Estimated by a model fitted to DFT

Formula, Functional, Remark, Separation work [J m-2]
tetragonal iron platinum (101) on top of orthorhombic CaTi2O4 (021), ML-estimated r2SCAN+rVV10, -, 3.36
tetragonal strontium molybdate (101) on top of orthorhombic TcP3 (100), ML-estimated r2SCAN+rVV10, -, 0.46
hexagonal beryllium (0001) on top of AlB2-type ytterbium disilicide (11-20), ML-estimated r2SCAN+rVV10, -, 1.74
rhombohedral LiPb (10-11) on top of monoclinic Ta6S (001), ML-estimated r2SCAN+rVV10, -, 2.51
cubic LaCd (110) on top of trigonal calcium iodide (0001), ML-estimated r2SCAN+rVV10, this method failed a lab check: work of separation, 0.3
cubic titanium nickel tin (110) on top of B3 aluminum antimonide (110), ML-estimated r2SCAN+rVV10, -, 2.36
tetragonal tin (101) on top of L12 trinickel silicide (100), ML-estimated r2SCAN+rVV10, -, 3.53
tetragonal Ta2Ni (110) on top of B1 thorium monoselenide (100), ML-estimated r2SCAN+rVV10, -, 2.97
Pm-3m K3OI(100) on Fm-3m BaF2(111), ML-estimated r2SCAN+rVV10, -, 0.55
orthorhombic ruthenium diantimonide (010) on top of monoclinic lanthanum niobate (110), ML-estimated r2SCAN+rVV10, -, 0.48
hexagonal magnesium (10-10) on top of cubic TaIr3 (111), ML-estimated r2SCAN+rVV10, -, 3.09
hexagonal niobium diselenide (0001) on top of rhombohedral RbTmO2 (0001), ML-estimated r2SCAN+rVV10, this method failed a lab check: work of separation, 0.51